Estimates for ideal, clean interfaces

{"compound": "LaCuOS (001) with a ZnSnP2 (100) overlayer", "method": "ML-estimated r²SCAN+rVV10", "work of separation per unit area [J/m^2]": 1.05}
{"compound": "HoHg (111) with a MgAg (111) overlayer", "method": "ML-estimated r²SCAN+rVV10", "work of separation per unit area [J/m^2]": 2.12}
{"compound": "Hf (0001) with a BaNbO3 (111) overlayer", "method": "ML-estimated r²SCAN+rVV10", "work of separation per unit area [J/m^2]": 2.71}
{"compound": "Sr2Sn (001) with a WSi2 (001) overlayer", "method": "ML-estimated r²SCAN+rVV10", "remark": "this method failed a lab check: work of separation", "work of separation per unit area [J/m^2]": 1.82}